{"compound": "rhombohedral SrMg3Si4O12", "space_group": "R32, #155", "system": "F in an interstitial position (F_i), optimal growth conditions for forming the defect", "method": "ML-r2SCAN with HSE06 band edges", "remark": "further charges may be stable", "defect formation energy with EF halfway between the VBM and CBM [eV]": 1.96}
{"compound": "HgCd3Se4", "space_group": "P-43m", "system": "Cd on Se's site, in the growth that favours it most", "method": "ML-r2SCAN+rVV10 with HSE06 band edges", "remark": "further charges may be stable", "defect formation energy with EF halfway between the VBM and CBM [eV]": 1.50}
{"compound": "Zn4Te3Se", "space_group": "P-43m", "system": "Cl on Se's site, in the growth that favours it most", "method": "ML-r2SCAN+rVV10 with HSE06 band edges", "remark": "further charges may be stable", "defect formation energy with EF halfway between the VBM and CBM [eV]": 0.75}
{"compound": "SiSe2", "space_group": "P21/c", "system": "Al on Si's site, in the growth that favours it most", "method": "ML-r2SCAN+rVV10 with HSE06 band edges", "remark": "further charges may be stable", "defect formation energy with EF halfway between the VBM and CBM [eV]": 0.00}
{"compound": "SnO2", "space_group": "Pbcn", "system": "Ir on Sn's site, in the growth that favours it most", "method": "ML-r2SCAN with HSE06 band edges", "remark": "further charges may be stable", "defect formation energy with EF halfway between the VBM and CBM [eV]": 0.37}
{"compound": "CuZn2AlS4", "space_group": "I-42m", "system": "Li on Zn's site, in the growth that favours it most", "method": "ML-r2SCAN with HSE06 band edges", "remark": "further charges may be stable", "defect formation energy with EF halfway between the VBM and CBM [eV]": -0.25}
{"compound": "Mg5Sn2Se3I8", "space_group": "P-3m1", "system": "interstitial H", "method": "an ML model of the study of a defect (r2SCAN+rVV10, against HSE06's band edges)", "remark": "further charges may be stable", "energy of formation of the defect with the Fermi energy at the gap centre, in the growth limit that favours it [eV]": 1.41}
{"compound": "BaP3", "space_group": "C2/m", "system": "interstitial F, in the growth that favours it most", "method": "ML-r2SCAN+rVV10 with HSE06 band edges", "remark": "further charges may be stable", "defect formation energy with EF halfway between the VBM and CBM [eV]": 1.35}
{"compound": "monoclinic MgCu2SiSe3S", "space_group": "Cm, #8", "system": "substitutional N on the Se site (N_Se), optimal growth conditions for forming the defect", "method": "ML-r2SCAN with HSE06 band edges", "remark": "further charges may be stable", "defect formation energy with EF halfway between the VBM and CBM [eV]": 2.10}
{"compound": "rhombohedral FeGa3O6", "space_group": "R-3, #148", "system": "O self-interstitial (O_i), optimal growth conditions for forming the defect", "method": "ML-r2SCAN with HSE06 band edges", "remark": "further charges may be stable", "defect formation energy with EF halfway between the VBM and CBM [eV]": 3.71}
{"compound": "cubic Al3ScSb4", "space_group": "P-43m, #215", "system": "Sb self-interstitial (Sb_i), optimal growth conditions for forming the defect", "method": "ML-r2SCAN+rVV10 with HSE06 band edges", "remark": "further charges may be stable", "defect formation energy with EF halfway between the VBM and CBM [eV]": 2.41}
{"compound": "orthorhombic Al2Ca2O5", "space_group": "Fmmm, #69", "system": "substitutional vanadium on the Al site, optimal growth conditions for forming the defect", "method": "ML-r2SCAN with HSE06 band edges", "remark": "further charges may be stable", "defect formation energy with EF halfway between the VBM and CBM [eV]": 0.10}
{"compound": "orthorhombic Li2GeO3", "space_group": "Cmc21, #36", "system": "substitutional Mg on the Li site (Mg_Li), optimal growth conditions for forming the defect", "method": "ML-r2SCAN with HSE06 band edges", "remark": "further charges may be stable", "defect formation energy with EF halfway between the VBM and CBM [eV]": -0.32}
{"compound": "Ca7AcB3O16", "space_group": "Aem2", "system": "interstitial Na, in the growth that favours it most", "method": "ML-r2SCAN with HSE06 band edges", "remark": "further charges may be stable", "defect formation energy with EF halfway between the VBM and CBM [eV]": 1.29}
{"compound": "monoclinic Sr2P2Se6", "space_group": "P21/c, #14", "system": "substitutional C on the P site (C_P)", "method": "an ML model of the study of a defect (r2SCAN, against HSE06's band edges, with one trapped carrier's self-interaction removed)", "remark": "further charges may be stable", "energy of formation of the defect with the Fermi energy at the gap centre, in the growth limit that favours it [eV]": 1.50}
{"compound": "triclinic Mg3LiNa4Si8", "space_group": "P-1, #2", "system": "Si-on-Li antisite (Si_Li), optimal growth conditions for forming the defect", "method": "ML-r2SCAN with HSE06 band edges", "remark": "further charges may be stable", "defect formation energy with EF halfway between the VBM and CBM [eV]": 1.13}